Formula	Symmetry	Theory	Shear modulus [GPa]
hexagonal LaCa7B16	P6/mmm	ML-DFT-r2SCAN	84